Properties predicted by machine learning for known or invented materials (not simulated directly).

With ML-r2SCAN, we obtain for Ba8Na8Ce3TeO20 (C2/c) a mh* of 10.4 m0. With ML-r2SCAN, we obtain for NaPO3 (P-1) a mh* of 10.7 m0. Calculations on Na3Ba3PAs2 (P-62m) with ML-r²SCAN+rVV10 yield a mh* of 0.50 m0. Calculations on Na2Pd(SeO3)2 (C2/m) with ML-r2SCAN yield a mh* of 8.8 m0.